Estimates for ideal, clean interfaces

Ti5Al2C3(0001) on a Rb2Te(111) substrate
functional: ML-estimated r2SCAN+rVV10
remark: this method failed a lab check: work of separation
work of separation: 0.85 J/m²

Li2AgSb(110) on a RbLuS2(10-11) substrate
functional: ML-estimated r2SCAN+rVV10
work of separation: 0.49 J/m²

Cu(111) on a Gd3NbO7(111) substrate
functional: ML-estimated r2SCAN+rVV10
remark: this method failed a lab check: work of separation
work of separation: 1.09 J/m²

NdMg2(111) on a Nb3Au(111) substrate
functional: ML-estimated r2SCAN+rVV10
work of separation: 2.82 J/m²

I41/amd Sn(101) on I4/m Nb21S8(100)
functional: ML-estimated r2SCAN+rVV10
work of separation: 2.21 J/m²

Zn(0001) on a HfO2(001) (baddeleyite structure) substrate
functional: ML-estimated r2SCAN+rVV10
remark: this method failed a lab check: a work of adhesion's change between two substrates
work of separation: 0.76 J/m²

TaO2(100) on a rhombohedral Al2O3(01-12) substrate
functional: ML-estimated r2SCAN+rVV10
remark: this method failed a lab check: work of separation
work of separation: 1.1 J/m²

LaRh2(100) on a HoMg(110) substrate
functional: ML-estimated r2SCAN+rVV10
work of separation: 3 J/m²

Zr3O(10-11) on a LiBr(100) substrate
functional: ML-estimated r2SCAN+rVV10
remark: this method failed a lab check: work of separation
work of separation: 0.69 J/m²

AlAs(110) on an AgGaS2(103) substrate
functional: ML-estimated r2SCAN+rVV10
work of separation: 0.9 J/m²

P63/mmc MnSb(10-10) on P6222 NbGe2(10-10)
functional: ML-estimated r2SCAN+rVV10
work of separation: 1.95 J/m²

Ta(110) on a Na2O(111) (antifluorite type) substrate
functional: ML-estimated r2SCAN+rVV10
remark: this method failed a lab check: a work of adhesion's change between two substrates
work of separation: 0.47 J/m²

Pm-3m TiRu(100) on P4/mmm TaRu(110)
functional: ML-estimated r2SCAN+rVV10
work of separation: 5.38 J/m²

NaCl(100) on a Ta2O5(110) substrate
functional: ML-estimated r2SCAN+rVV10
work of separation: 0.56 J/m²

Mo2B(101) on a NaScO2(10-14) substrate
functional: ML-estimated r2SCAN+rVV10
remark: this method failed a lab check: work of separation
work of separation: 1.11 J/m²

ScPt3(100) on an Ir2Si(100) substrate
functional: ML-estimated r2SCAN+rVV10
work of separation: 4.41 J/m²

NbSi2(10-11) on a fcc Co(100) substrate
functional: ML-estimated r2SCAN+rVV10
work of separation: 4.84 J/m²

Al(001) on a Si3N4(0001) (β-silicon nitride structure) substrate
functional: ML-estimated r2SCAN+rVV10
remark: this method failed its lab check
work of separation: 1.62 J/m²

Nb(111) on a LaNbO4(22-1) substrate
functional: ML-estimated r2SCAN+rVV10
remark: this method failed a lab check: work of separation
work of separation: 2.03 J/m²

I-4 Zr3Te(110) on F-43m InP(100)
functional: ML-estimated r2SCAN+rVV10
remark: this method failed a lab check: work of separation
work of separation: 3.74 J/m²

NbRh3(100) on a TaB(111) substrate
functional: ML-estimated r2SCAN+rVV10
work of separation: 5.39 J/m²

P63/mcm Nb5N6(10-12) on Pnma NiGe(001)
functional: ML-estimated r2SCAN+rVV10
work of separation: 2 J/m²

P63/mmc Tc(0001) on Immm V3B4(110)
functional: ML-estimated r2SCAN+rVV10
work of separation: 4.77 J/m²

C2/m CuAl(10-1) on P63/mmc Ru(0001)
functional: ML-estimated r2SCAN+rVV10
work of separation: 4.01 J/m²

FePt(001) on a ZrH2(101) substrate
functional: ML-estimated r2SCAN+rVV10
work of separation: 3.77 J/m²

Nb3Pt(100) on a tetragonal MoO2(001) substrate
functional: ML-estimated r2SCAN+rVV10
work of separation: 3.88 J/m²

ZrW2(110) on a La3TaO7(100) substrate
functional: ML-estimated r2SCAN+rVV10
remark: this method failed a lab check: work of separation
work of separation: 1.97 J/m²

Fd-3m LaRu2(110) on P63mc CdSe(11-20)
functional: ML-estimated r2SCAN+rVV10
remark: this method failed a lab check: work of separation
work of separation: 1.75 J/m²

Pd2Si(0001) on a PdF4(110) substrate
functional: ML-estimated r2SCAN+rVV10
remark: this method failed a lab check: work of separation
work of separation: 3.32 J/m²

Zr2Ni(110) on a Sr2Ge(100) substrate
functional: ML-estimated r2SCAN+rVV10
remark: this method failed a lab check: work of separation
work of separation: 1.83 J/m²

tetragonal YSi2(001) on a ScS(100) substrate
functional: ML-estimated r2SCAN+rVV10
work of separation: 1.21 J/m²

TlBiS2(0001) on a Rb2O(111) substrate
functional: ML-estimated r2SCAN+rVV10
work of separation: 0.63 J/m²